| Formula | Space group | System | Method | Frequency below which heat is carried (90%) [cm-1] |
|---|---|---|---|---|
| Ba3Ga4O9 | P1 | at 300 K | ML-r²SCAN | 126 |
| Zn2AlSc3O8 | R-3m, #166 | at 300 K | ML-r²SCAN+U | 218 |
| La3NS3 | Pnma, #62 | at 300 K | ML-r²SCAN | 133 |
| Pr2NiO4 | P42/ncm | at 300 K | ML-r²SCAN+U | 303 |
| CaFeCo6C2O13 | P1, #1 | at 300 K | ML-r²SCAN+U | 167 |
| K2AgAuCl6 | I4/mmm | at 300 K | ML-r²SCAN+rVV10 | 109 |
| BaSr2Ga4O12 | Pnma, #62 | at 300 K | ML-r²SCAN | 144 |
| Ba9Te2Se4S3 | P-3m1, #164 | at 300 K | ML-r²SCAN+rVV10 | 84 |
| Ca2(PO4)Cl | C2 | at 300 K | ML-r²SCAN | 247 |
| Y3AlVS7 | P63, #173 | at 300 K | ML-r²SCAN | 118 |
| RbPaN2 | R-3m, #166 | at 300 K | ML-r²SCAN | 210 |
| K3VIn2Se6 | Amm2 | at 300 K | ML-r²SCAN | 102 |
| Mg4P6N12O | I-43m | at 300 K | ML-r²SCAN | 220 |
| LiSbBr6 | R-3, #148 | at 300 K | ML-r²SCAN | 76 |
| BaGaH5 | Pnma, #62 | at 300 K | ML-r²SCAN | 107 |
| Mg3N2 (magnesium nitride) | C2/m, #12 | at 300 K | ML-r²SCAN | 312 |
| Li2V4O11 | C2/m, #12 | at 300 K | ML-r²SCAN | 404 |
| YSbS4 | P-1 | at 300 K | ML-r²SCAN+rVV10 | 105 |
| SrZnGeRuBr12 | P1, #1 | at 300 K | ML-r²SCAN | 64.4 |
| GeF4 (germanium tetrafluoride) | P21/c, #14 | at 300 K | ML-r²SCAN+U+rVV10 | 244 |
| BaMgCoF6 | P-31c, #163 | at 300 K | ML-r²SCAN+U | 169 |
| ScInGa2Pb4O10 | Cmc21, #36 | at 300 K | ML-r²SCAN+rVV10 | 233 |
| Rb2NaYF6 | Fm-3m | at 300 K | ML-r²SCAN | 225 |
| Ni2GaVO6 | R3, #146 | at 300 K | ML-r²SCAN+U | 180 |